1. LiInTeS [Cc], T = 300 K: ML-r²SCAN+rVV10 isotopically pure lattice thermal conductivity 4.5 W/(m K)